Surrogate-model predictions

formula & symmetry & system & theory & remark & result \\
\hline
diamond cubic Si & Fd-3m & Sb on Si's site next to interstitial vanadium (V, which isn't a vacancy) & ML-predicted HSE06 & shallow levels aren't counted & transition level ε(2+/+) measured from the VBM 0.63 eV \\
cubic ordered Si0.5Ge0.5 & F-43m & interstitial Co (Co_i) diffusion, ordered zinc-blende, q=-1 & ML-HSE06 & - & migration barrier 0.57 eV \\
α-Al2O3 & - & Cu at an interstitial site paired with Cr at an interstitial site & surrogate HSE06 & shallow levels aren't counted & transition level ε(5+/4+) measured from the VBM 1.16 eV \\
α-SnO & P4/nmm & Hf-for-Sn substitution paired with a Ba-for-Sn substitution & ML-HSE06 & - & association energy (positive = bound) for p-type limit, E_F = E_v 0.01 eV \\
rutile GeO2 & P42/mnm & Zr-for-Ge substitution paired with a C-for-Ge substitution & ML-estimated HSE06 & - & association energy (positive = bound) for C_Ge^0 + Zr_Ge^0 ⇌ (C_Ge–Zr_Ge)^0 0.41 eV \\
diamond-cubic Ge & Fd-3m & As on Ge's site next to interstitial Be & estimated HSE06 & - & association energy (positive = bound) for As_Ge^+ + Be_i^0 ⇌ (As_Ge–Be_i)^+ 0.42 eV \\
zinc-blende GaAs & F-43m & vacancy of As next to interstitial Co & ML-predicted HSE06 & - & association energy (positive = bound) for V_As^+ + Co_i^+ ⇌ (V_As–Co_i)^2+ 0.36 eV \\
4H-SiC & P63mc & vanadium (V, which isn't a vacancy) on C's site next to interstitial C & ML-HSE06 & - & association energy (positive = bound) for vanadium_C^+ + C_i^+ ⇌ (vanadium_C–C_i)^2+ 1.09 eV \\
monoclinic HfO2 & - & O self-interstitial paired with a Cu-for-Hf substitution & ML-HSE06 & - & association energy (positive = bound) for Cu_Hf^2- + O_i^2- ⇌ (Cu_Hf–O_i)^4- -0.13 eV \\
CaF2 & Fm-3m & vanadium migration by the interstitial mechanism, fluorite-type, charge +2 & estimated r2SCAN & - & migration barrier 2.4 eV \\
α-quartz SiO2 & P3221 & Na at an interstitial site paired with a Be-for-Si substitution & ML-HSE06 & shallow levels aren't counted & transition level ε(0/-) measured down from the CBM 5.83 eV \\
monoclinic ordered Hf0.5Zr0.5O2 & Pc & Y-for-Hf substitution paired with a Mn-for-Zr substitution, an ordered alloy & ML-estimated HSE06 & shallow levels aren't counted & transition level ε(0/-) measured from the VBM 1.26 eV \\
hexagonal La2O3 & - & Si-for-La substitution paired with a Cu-for-La substitution & ML-predicted HSE06 & - & association energy (positive = bound) for Cu_La^- + Si_La^+ ⇌ (Cu_La–Si_La)^0 0.57 eV \\
wurtzite GaN & P63mc & Na at an interstitial site paired with a Br-for-N substitution & ML-estimated HSE06 & shallow levels aren't counted & transition level ε(3+/+) measured from the VBM 2.44 eV \\
beta-Ga2O3 & C2/m & Ni at an interstitial site paired with a La-for-Ga substitution & ML-estimated HSE06 & - & association energy (positive = bound) for La_Ga^0 + Ni_i^2+ ⇌ (La_Ga–Ni_i)^2+ 0.12 eV \\
sinoite (Si2N2O) & - & O vacancy paired with a Sr-for-Si substitution & ML-estimated HSE06 & - & association energy (positive = bound) for Sr_Si^0 + V_O^2+ ⇌ (Sr_Si–V_O)^2+ 3.57 eV \\
hexagonal ZnO & P63mc & interstitial As (As_i) diffusion, wurtzite, q=+5 & estimated HSE06 & - & migration barrier 2.04 eV \\
Sc2O3 & Ia-3 & Sn migration by the interstitial mechanism, bixbyite, charge +4 & estimated HSE06 & - & migration barrier 2.19 eV \\
monoclinic InGaZnO4 & P2/m & Hf-for-In substitution paired with a Ca-for-Ga substitution, an ordered alloy & ML-predicted HSE06 & - & association energy (positive = bound) for neutral pair from neutral constituents 2.91 eV \\
2H-MoS2 & P63/mmc & Na at an interstitial site paired with a Sn-for-Mo substitution & ML-HSE06 & - & association energy (positive = bound) for E_F = E_v + E_g/2 0.93 eV \\
tetragonal ZrO2 & P42/nmc & interstitial Sn (Sn_i) diffusion, tetragonal, q=0 & ML-predicted HSE06 & - & migration barrier 1.2 eV \\
2H-AlN & - & Si-for-Al substitution paired with a Nb-for-Al substitution & ML-predicted HSE06 & shallow levels aren't counted & transition level ε(3+/2+) measured down from the CBM 3.19 eV \\
rutile SnO2 & P42/mnm & C on O's site next to interstitial Fe & ML-predicted HSE06 & shallow levels aren't counted & transition level ε(6+/4+) measured from the VBM 0.72 eV \\
tetragonal SrTiO3 & - & N-for-O substitution paired with a Ca-for-Ti substitution & ML-HSE06 & - & association energy (positive = bound) for Ca_Ti^2- + N_O^2+ ⇌ (Ca_Ti–N_O)^0 0.34 eV \\